Estimates for ideal, clean interfaces

crystal & functional & remark & W$_{sep}$ [J m⁻²] \\
\hline
Fm-3m Al(111) on Pnnm CuSe2(010) & ML-estimated r2SCAN+rVV10 & - & 1.37 \\
R-3m Ba2NF(01-12) on I-42d ZnSnP2(110) & ML-estimated r2SCAN+rVV10 & - & 0.62 \\
CdBr$_2$(0001) (P6$_3$mc) [4H polytype] on BaSnO$_3$(110) (Pm$\bar{3}$m) & ML-estimated r2SCAN+rVV10 & - & 0.33 \\
Cr$_5$B$_3$(001) (I4/mcm) on ThN(100) (Fm$\bar{3}$m) & ML-estimated r2SCAN+rVV10 & - & 4.05 \\
Fm-3m Ir(110) on F-43m InSb(100) & ML-estimated r2SCAN+rVV10 & this method failed a lab check: work of separation & 3.29 \\
NiSb$_2$(010) (Pnnm) on RuAl(100) (Pm$\bar{3}$m) & ML-estimated r2SCAN+rVV10 & - & 3.79 \\
TaB$_2$(10$\bar{1}$1) (P6/mmm) on YZn(110) (Pm$\bar{3}$m) & ML-estimated r2SCAN+rVV10 & - & 2.95 \\
NbGe$_2$(10$\bar{1}$0) (P6$_2$22) on PaN(100) (Fm$\bar{3}$m) & ML-estimated r2SCAN+rVV10 & - & 2.45 \\
Ti$_3$AlN(110) (Pm$\bar{3}$m) on SrZrO$_3$(110) (Pm$\bar{3}$m) & ML-estimated r2SCAN+rVV10 & this method failed a lab check: work of separation & 2.59 \\
W(111) (Im$\bar{3}$m) on ErMg(100) (Pm$\bar{3}$m) & ML-estimated r2SCAN+rVV10 & - & 3.66 \\
Ti$_2$GaC(0001) (P6$_3$/mmc) on ThTe(111) (Pm$\bar{3}$m) & ML-estimated r2SCAN+rVV10 & - & 2.68 \\
Pm-3m Sc3InN(100) on Im-3m Li(110) & ML-estimated r2SCAN+rVV10 & - & 1.46 \\